Approximate values from a learned model for real and hypothetical materials (not simulated directly).

CuRuSn [Cmcm] | ML-r2SCAN | shear modulus 63 GPa
crystalline Ta3NbC4/amorphous HfO2 stack, with 2 interfacial O atoms per nm² | ML-r2SCAN (remark: a learned potential made the glass; this method failed a lab check) | effective metal work function 4.65 eV
Ca3PbH2 [Cmcm] | ML-r2SCAN | conduction-band effective mass 0.265 m_0
hexagonal LaCu2(10-10)/orthorhombic Sr2SnS4(100) junction | ML-r2SCAN+rVV10 (remark: this method failed a lab check) | W_sep 2.04 J/m²
Na4Y3US8 [C2], calculated at 300 K | ML-r2SCAN+rVV10 | lattice thermal conductivity κ_pure of isotopically pure material 3.12 W/(m K)
Sc8Zn3Si9Au16 [R-3m] | ML-r2SCAN | estimated E_gap 0.00 eV
monoclinic SrBiO3(011)/monoclinic V2O5(001) junction | ML-r2SCAN+rVV10 (remark: this method failed a lab check) | W_sep 0.78 J/m²
SrHf0.5Ti0.5O3/KNbO3 heterostructure, pseudomorphic on K0.5Ag0.5NbO3(001) | an ML model of a dielectric-dependent hybrid+SOC (remark: this method failed a lab check) | CBO (second layer − the first layer) -1.61 eV